Estimated by a model fitted to DFT

| Compound | Functional | Remark | Result |
|---|---|---|---|
| ZrRu(100) [Pm$\bar{3}$m]/Ca$_{3}$PN(110) [Pm$\bar{3}$m] interface | surrogate r²SCAN+rVV10 | this method failed a lab check: work of separation | work of separation (WoS) 1.84 J/m^2 |
| P4/mmm TaRu(110) on Fm-3m KCl(100) | surrogate r²SCAN+rVV10 | this method failed a lab check: work of separation | work of separation (WoS) 0.73 J/m^2 |
| Cmce P(010) on P63/m PrBr3(10-11) | surrogate r²SCAN+rVV10 | - | work of separation (WoS) 0.18 J/m^2 |
| Sn(100) [I4$_{1}$/amd]/SbI$_{3}$(0001) [R$\bar{3}$] interface | surrogate r²SCAN+rVV10 | this method failed a lab check: work of separation | work of separation (WoS) 0.32 J/m^2 |
| NbAs(101) [I4$_{1}$md]/Nb$_{3}$Si$_{2}$(110) [P4/mbm] interface | surrogate r²SCAN+rVV10 | - | work of separation (WoS) 3.63 J/m^2 |
| Fm-3m PbSe(111) on I41/a CaWO4(001) | surrogate r²SCAN+rVV10 | - | work of separation (WoS) 0.31 J/m^2 |
| Pd$_{5}$B$_{2}$(201) [C2/c]/TlAgTe(001) [Pnma] interface | surrogate r²SCAN+rVV10 | this method failed a lab check: work of separation | work of separation (WoS) 1.83 J/m^2 |
| Fm-3m Al(111) on I-42d SiO2(101) | surrogate r²SCAN+rVV10 | this method failed a lab check: work of separation | work of separation (WoS) 1.91 J/m^2 |
| P-3m1 Sc2C(0001) on Pnma Cr3C2(001) | surrogate r²SCAN+rVV10 | - | work of separation (WoS) 3.55 J/m^2 |
| Pd$_{20}$Te$_{7}$(01$\bar{1}$2) [R$\bar{3}$]/CoB(210) [Pnma] interface | surrogate r²SCAN+rVV10 | - | work of separation (WoS) 2.63 J/m^2 |
| Rh(001)/Ti-ended TiB$_{2}$(0001) interface | surrogate r²SCAN+rVV10 | this method has passed no lab check, and failed one on pairs that react | interfacial cleavage energy 6.87 J/m^2 |
| Pd(110) [Fm$\bar{3}$m]/LaRu$_{2}$(100) [Fd$\bar{3}$m] interface | surrogate r²SCAN+rVV10 | - | work of separation (WoS) 4.29 J/m^2 |
| Sc$_{2}$C(0001) [P$\bar{3}$m1]/HfTe$_{2}$(0001) [P$\bar{3}$m1] interface | surrogate r²SCAN+rVV10 | - | work of separation (WoS) 1.76 J/m^2 |
| Co(0001) [P6$_{3}$/mmc]/TiIr$_{3}$(111) [Pm$\bar{3}$m] interface | surrogate r²SCAN+rVV10 | - | work of separation (WoS) 4.61 J/m^2 |
| Ag(110) [Fm$\bar{3}$m]/SrZn$_{2}$P$_{2}$(10$\bar{1}$1) [P$\bar{3}$m1] interface | surrogate r²SCAN+rVV10 | this method failed a lab check: work of separation | work of separation (WoS) 1.02 J/m^2 |
| K$_{2}$MgH$_{4}$(001) [I4/mmm]/TmOI(001) [P4/nmm] interface | surrogate r²SCAN+rVV10 | - | work of separation (WoS) 0.19 J/m^2 |
| P-6m2 NbN(10-10) on Pa-3 PtAs2(110) | surrogate r²SCAN+rVV10 | this method failed a lab check: work of separation | work of separation (WoS) 1.06 J/m^2 |
| TaN(100) [Fm$\bar{3}$m]/ZnAl$_{2}$S$_{4}$(100) [Fd$\bar{3}$m] interface | surrogate r²SCAN+rVV10 | this method failed a lab check: work of separation | work of separation (WoS) 1.18 J/m^2 |
| CaUO$_{4}$(01$\bar{1}$2) [R$\bar{3}$m]/ZnAl$_{2}$Te$_{4}$(100) [I$\bar{4}$] interface | surrogate r²SCAN+rVV10 | - | work of separation (WoS) 0.16 J/m^2 |
| NiAl(110) [Pm$\bar{3}$m]/Pr$_{2}$O$_{2}$Te(101) [I4/mmm] interface | surrogate r²SCAN+rVV10 | this method failed a lab check: work of separation | work of separation (WoS) 0.86 J/m^2 |
| Pnma PdSi(011) on P4/nmm ZrS(001) | surrogate r²SCAN+rVV10 | - | work of separation (WoS) 1.02 J/m^2 |
| Mg$_{3}$Nb$_{6}$O$_{11}$(01$\bar{1}$2) [P$\bar{3}$m1]/PbF$_{2}$(110) [Fm$\bar{3}$m] interface | surrogate r²SCAN+rVV10 | - | work of separation (WoS) 1.81 J/m^2 |
| ZnCr$_{2}$O$_{4}$(110) [Fd$\bar{3}$m]/PbF$_{2}$(110) [Fm$\bar{3}$m] interface | surrogate r²SCAN+rVV10 | - | work of separation (WoS) 1.13 J/m^2 |
| Bi$_{4}$Se$_{3}$(0001) [R$\bar{3}$m]/AlInAs$_{2}$(100) [P$\bar{4}$m2] [zincblende (110)] interface | surrogate r²SCAN+rVV10 | this method failed a lab check: work of separation | work of separation (WoS) 0.33 J/m^2 |
| InSb(100) [F$\bar{4}$3m]/Ca$_{3}$SnO(100) [Pm$\bar{3}$m] interface | surrogate r²SCAN+rVV10 | - | work of separation (WoS) 1.05 J/m^2 |
| Fe$_{2}$B(001) [I4/mcm]/ZrGeO$_{4}$(001) [I4$_{1}$/a] interface | surrogate r²SCAN+rVV10 | this method failed a lab check: work of separation | work of separation (WoS) 2.01 J/m^2 |
| P(010) [Cmce]/Ba$_{2}$ZnAs$_{2}$(010) [Ibam] interface | surrogate r²SCAN+rVV10 | - | work of separation (WoS) 0.59 J/m^2 |
| NbN(100) [Fm$\bar{3}$m]/Ba$_{2}$CaWO$_{6}$(110) [I4/m] interface | surrogate r²SCAN+rVV10 | this method failed a lab check: work of separation | work of separation (WoS) 2.15 J/m^2 |
| CaSnO$_{3}$(10$\bar{1}$4) [R$\bar{3}$]/CuBr(110) [F$\bar{4}$3m] interface | surrogate r²SCAN+rVV10 | - | work of separation (WoS) 0.8 J/m^2 |
| YSi$_{2}$(001) [I4$_{1}$/amd]/Y$_{3}$Ge$_{5}$(001) [Fdd2] interface | surrogate r²SCAN+rVV10 | - | work of separation (WoS) 2.27 J/m^2 |
| HoMg(110) [Pm$\bar{3}$m]/Hf$_{3}$Ge(100) [P4$_{2}$/n] interface | surrogate r²SCAN+rVV10 | - | work of separation (WoS) 2.67 J/m^2 |
| C2/m TaSb2(001) on P63/mmc NbSe2(0001) | surrogate r²SCAN+rVV10 | - | work of separation (WoS) 1.65 J/m^2 |